Task: estimate the ML-RPBE result for the (0001) face of rhombohedral MgSc2C (space group #166).
Answer: adsorption energy of CO by RPBE -1.89 eV

Task: estimate the ML-r2SCAN+rVV10 result for bilayer CuC2S2O6F6 (remark: this method failed a lab check).
Answer: work of separation 0.162 J/m²

Q: What does ML-r2SCAN+rVV10 give for 34.5In2O3–28.8SiO2–27.3SnO2–9.4Ga2O3 glass (mol%) (remark: a learned potential made the glass)?
A: The formation energy is -2.05 eV/atom.

Q: What does ML-r2SCAN+rVV10 with HSE06 band edges give for C on As's site in SrLaAsSe (space group R3m) (remark: further charges may be stable)?
A: The transition level above valence band (0/-1) is 0.61 eV.

Q: What does ML-r2SCAN with HSE06 band edges give for the Ho/3C-SiC (110) interface (remark: this method failed a lab check; 4f levels left out)?
A: The electron barrier is 0.68 eV.

Q: What does ML-r2SCAN give for Ta0.58Si0.42O1.609N0.454 glass (remark: a learned potential made the glass)?
A: The estimated gap with tail states is 2.64 eV.

Task: estimate the ML-r2SCAN result for the (100) face of tetragonal Ca2GaNb5 (space group #140).
Answer: work function 3.05 eV

Q: What does ML-r2SCAN give for the SrSi/CdZnTe2 (001) interface?
A: The interface energy is -1.12 J/m².

Q: What does ML-r2SCAN give for the (211) surface of Hf2CrB2 (space group P4/mbm)?
A: The surface energy is 2.80 J/m².

Task: estimate the ML-HSE06 + SOC result for the GaAs/GaSb0.375As0.625 heterojunction on a (110) GaAs substrate (remark: this method failed a lab check).
Answer: electron barrier from the first layer into the second 0.10 eV

Q: What does ML-HSE06 + SOC give for the Al0.1875In0.8125P/GaP0.8125As0.1875 heterojunction on a (001) GaSb substrate (remark: this method failed a lab check)?
A: The electron barrier from the first layer into the second is -0.29 eV.

Task: estimate the ML model of a learned potential result for 62.6SiO2–25.7MgO–11.7Ta2O5 glass (mol%).
Answer: density 3.63 g/cm³

Task: estimate the ML-r2SCAN result for monoclinic Cu5Sc8Mg5La2 (space group #8).
Answer: formation energy -0.10 eV per atom

Task: estimate the ML-r2SCAN+rVV10 with HSE06 band edges result for Pm-3m SmRh(110) on Pnma GeS(100) (remark: this method failed a lab check; 4f levels left out).
Answer: electron barrier 0.59 eV

Task: estimate the ML-r2SCAN result for monoclinic Ir2Ni8Ge (space group #12).
Answer: estimated band gap 0.00 eV

Task: estimate the ML-r2SCAN result for orthorhombic Cu3Y3Ge8 (space group #71).
Answer: bulk modulus 92 GPa